Learned estimates of DFT results for materials that may not exist

amorphous La57Hf23Zr13Si7 oxide by ML-r2SCAN meta-GGA (remark: a learned potential made the glass) -> static dielectric constant ε$_{0}$ 22.6
amorphous Si$_{0.17}$Se$_{0.21}$S$_{0.62}$ by ML-r2SCAN meta-GGA (remark: a learned potential made the glass) -> static dielectric constant ε$_{0}$ 5.04
amorphous Zr–S (10 at.% Zr and 90 at.% S) by ML-r2SCAN meta-GGA (remark: a learned potential made the glass) -> static dielectric constant ε$_{0}$ 6.66
amorphous Si$_{0.19}$Te$_{0.56}$S$_{0.25}$ by ML-r2SCAN meta-GGA (remark: a learned potential made the glass) -> static dielectric constant ε$_{0}$ 15.6
amorphous Si86Ga14 oxynitride with 39% N by ML-r2SCAN meta-GGA (remark: a learned potential made the glass) -> static dielectric constant ε$_{0}$ 6.35
amorphous Ge$_{0.1}$As$_{0.27}$Sb$_{0.08}$Te$_{0.55}$ by ML-r2SCAN meta-GGA (remark: a learned potential made the glass) -> static dielectric constant ε$_{0}$ 26.3
amorphous Te80Si20 oxide by ML-r2SCAN meta-GGA (remark: a learned potential made the glass) -> static dielectric constant ε$_{0}$ 17.6
amorphous Zn$_{0.71}$In$_{0.19}$W$_{0.1}$O$_{1.3}$ by ML-r2SCAN meta-GGA (remark: a learned potential made the glass) -> static dielectric constant ε$_{0}$ 15.2